A fitted model's guesses for real and hypothetical materials:

With ML-r2SCAN+rVV10, we obtain for R-3m RbDyO<sub>2</sub> (0001)/Pm-3m BaSnO<sub>3</sub> (100) an interface dipole potential step ΔV of -2.86 eV.
With ML-r2SCAN+rVV10, we obtain for Cmcm YSi (111)/Pm-3m Mg<sub>3</sub>NF<sub>3</sub> (100) an interface dipole potential step ΔV of 1.25 eV.
Calculations on Pbcn W<sub>2</sub>C (010)/C2/c Lu<sub>2</sub>SiO<sub>5</sub> (20-1) with ML-r2SCAN+rVV10 yield an interface dipole potential step ΔV of 1.35 eV.
Calculations on Cmcm InBr (010)/P6<sub>3</sub>/mmc MoTe<sub>2</sub> (0001) with ML-r2SCAN+rVV10 yield an interface dipole potential step ΔV of -0.09 eV.
Calculations on C2/m AlNbO<sub>4</sub> (001)/P-3m1 BaMg<sub>2</sub>Bi<sub>2</sub> (10-11) with ML-r2SCAN+rVV10 yield an interface dipole potential step ΔV of -0.11 eV.
Calculations on Pnnm RuSb<sub>2</sub> (010)/Pnna GeAsSe (001) with ML-r2SCAN+rVV10 yield an interface dipole potential step ΔV of 0.07 eV.
With ML-r2SCAN+rVV10, we obtain for Cmcm CsCuO (110)/P4<sub>2</sub>/nmc HfO<sub>2</sub> (101) an interface dipole potential step ΔV of -1.00 eV.
With ML-r2SCAN+rVV10, we obtain for I4<sub>1</sub>/a CaMoO<sub>4</sub> (001)/Fm-3m SrO (100) an interface dipole potential step ΔV of 1.44 eV.
With ML-r2SCAN+rVV10, we obtain for P-3m1 Ta<sub>2</sub>C (0001)/R-3 CaSnO<sub>3</sub> (0001) an interface dipole potential step ΔV of 4.36 eV.
Calculations on P6<sub>3</sub>/mmc InGaO<sub>3</sub> (11-20)/R-3m GeSb<sub>2</sub>Te<sub>4</sub> (0001) with ML-r2SCAN+rVV10 yield an interface dipole potential step ΔV of 0.48 eV.
With ML-r2SCAN+rVV10, we obtain for Fm-3m CaO(100) on F-43m BeSe(110) an interface dipole potential step ΔV of -0.39 eV.
Calculations on P6<sub>3</sub>/mmc Ti (10-10)/P4/nmm BiOBr (001) with ML-r2SCAN+rVV10 yield an interface dipole potential step ΔV of -0.81 eV.
With ML-r2SCAN+rVV10, we obtain for P-6m2 MoP (10-10)/P4/nmm LaCuOS (001) an interface dipole potential step ΔV of 1.06 eV.
With ML-r2SCAN+rVV10, we obtain for R-3 CaPdF<sub>6</sub> (01-12)/I-42d ZnSiAs<sub>2</sub> (110) an interface dipole potential step ΔV of 1.25 eV.
With ML-r2SCAN+rVV10, we obtain for R-3 CrBr3(0001) on C2/c ZrMo2O8(001) an interface dipole potential step ΔV of -0.23 eV.
Calculations on Pnma PdGe(111) on Cmc21 Bi2SiO5(110) with ML-r2SCAN+rVV10 yield an interface dipole potential step ΔV of 1.43 eV.